Machine-learning estimates, not calculations

| formula | theory | remark | work of separation [J m⁻²] |
|---|---|---|---|
| C2/m Nb₂Se(001)/I4/mmm ZrH₂(101) interface | surrogate r²SCAN+rVV10 | - | 1.4 |
| P6/mmm YSi2(10-10) on P63/mmc Hf(10-10) | surrogate r²SCAN+rVV10 | - | 3.3 |
| I-42m V₃S(101)/P6/mmm TaB₂(0001) interface | surrogate r²SCAN+rVV10 | - | 4.2 |
| Ca(001)/SnO₂(110) interface | surrogate r²SCAN+rVV10 | this method failed a lab check: a work of adhesion's change between two substrates | 3.1 |
| Fm-3m Pd(110) on I4/mmm TiAl3(112) | surrogate r²SCAN+rVV10 | - | 4.3 |
| Fm-3m Ir2P(110) on R-3m Y2C(0001) | surrogate r²SCAN+rVV10 | - | 3.7 |
| I4/mcm Pt₃Ge(211)/P4/mmm NbIr(101) interface | surrogate r²SCAN+rVV10 | - | 4.3 |
| Pnnm CrB₄(001)/P4₂/mnm ZnSb₂O₆(101) interface | surrogate r²SCAN+rVV10 | this method failed a lab check: work of separation | 2.5 |
| Pm-3m HoRh(110)/P2₁2₁2₁ Ag₂GeO₃(001) interface | surrogate r²SCAN+rVV10 | this method failed a lab check: work of separation | 3.2 |
| P41212 Ti5Si4(001) on Fm-3m KBr(100) | surrogate r²SCAN+rVV10 | this method failed a lab check: work of separation | 0.9 |
| I4₁/a SrMoO₄(001)/P4/nmm SnO(001) interface | surrogate r²SCAN+rVV10 | - | 0.5 |
| Fd-3m LiGa(100)/Pm-3m ScPt₃(100) interface | surrogate r²SCAN+rVV10 | - | 3.7 |